Q: What does ML-r2SCAN with HSE06's shift give for a-Ti0.56P0.25Ca0.19Ox (remark: a learned potential made the glass; this method failed a lab check)?
A: The estimated E_Tauc is 4.28 eV.